Wherever a method is named below, the value is a machine-learned estimate of what it would give, not a calculation or measurement. Some random noise has been added.

Next is Bi(0001) in contact with NiSi(011) (MnP structure) across an interface containing Ti impurities at 9.8e14 cm⁻² (remark: this method has passed no lab check, and failed one on pairs that react), where surrogate r2SCAN+rVV10 puts the separation energy per unit area (after relaxation, impurity kept on the side that minimizes the energy) at 2.19 J/m².
With the surrogate r2SCAN functional, the film-substrate work of separation (including relaxation, with the impurity remaining on the surface where it is more stable) for N-ended ε-Fe2N-type Ta2N(11-21) covered first with H at a dose of 8.8e14 cm^-2 and then with Ag(111) (remark: not checked against measurements) works out to 0.9 J/m².
The predicted relaxed separation work (lower of the values for leaving the impurity on the film or on the substrate) for a layer of TiAl(101) on a substrate of polar orthorhombic hafnia-type HfO2(210) with 1/2 ML of H sandwiched between them (remark: this method failed a lab check: a work of adhesion's change between two substrates), using surrogate r2SCAN+rVV10, is 1.46 J/m².
Q: What is the surrogate r2SCAN+rVV10 film-substrate work of separation (including relaxation, with the impurity remaining on the surface where it is more stable) for the interface between Al3Sc(111) and WSi-ended W5Si3(110) (W5Si3 structure) containing an amount of F equivalent to 0.85 ML (remark: this method has passed no lab check, and failed one on pairs that react)? A: 1.0 J/m2.
The table lists the surrogate r2SCAN+rVV10 relaxed adhesion energy (work per area to split the interface, minimized over which surface keeps the impurity) for NiAl(110) on Y-ended aluminium diboride-type YB2(11-21) with N at an areal density of 9.1 nm^-2 where the two meet (remark: this method has passed no lab check, and failed one on pairs that react) as 1.12 J/m².
For reference, the surrogate r2SCAN work of separation after relaxation for NiAl(110) on α-MoB-type WB(112) with S at an areal density of 4.3 nm^-2 where the two meet (remark: not checked against measurements) is about 0.7 J/m2.
Evaluating the separation energy per unit area (after relaxation, impurity kept on the side that minimizes the energy) for the Co(0001)-on-TiN(110) (rock salt structure) interface carrying N at an areal density of 4.8 nm^-2 (remark: not checked against measurements) with surrogate r2SCAN gives 2.8 J/m².
We report the surrogate r2SCAN+rVV10 work of separation for an overlayer of Ti(0001) on FeB-type TiB(210) with B at a dose of 2.6e14 cm^-2 at the buried interface (remark: this method has passed no lab check, and failed one on pairs that react) as 4.8 J/m².
Turning to Au(001) bonded to FeB-type TiSi(110) with 5.4e14 atoms/cm² of O in between (remark: not checked against measurements), the surrogate r2SCAN film-substrate work of separation (including relaxation, with the impurity remaining on the surface where it is more stable) amounts to 1.21 J/m².
Note on the Ag(111)/Ti-ended Ti5Si3(10-11) (Mn5Si3 structure) stack with 12.3 H atoms per square nanometre between the layers (remark: this method has passed no lab check, and failed one on pairs that react): work of separation after relaxation with surrogate r2SCAN+rVV10 is 1.4 J/m².
The surrogate r2SCAN+rVV10 prediction for the work of separation after relaxation of Ru(0001) deposited over 8.0 P atoms per square nanometre on ZrC(110) (rock salt structure) (remark: this method has passed no lab check, and failed one on pairs that react) is about 3.29 J/m².
Within the surrogate r2SCAN approximation, the relaxed adhesion energy (work per area to split the interface, minimized over which surface keeps the impurity) for the Ru(0001)/BaO-ended BaZrO3(001) (cubic perovskite structure) interface with 8.5 atoms/nm² of Cr (remark: not checked against measurements) takes the value 1.52 J/m2.
Evaluating the interfacial work of separation (both surfaces relaxed, impurity retained by the one that binds it more strongly) for a film of Bi(0001) on YOF(0001) (rhombohedral oxyfluoride structure) with an amount of C equivalent to 0.43 ML at the interface (remark: this method failed a lab check: a work of adhesion's change between two substrates) with surrogate r2SCAN+rVV10 gives 0.3 J/m².
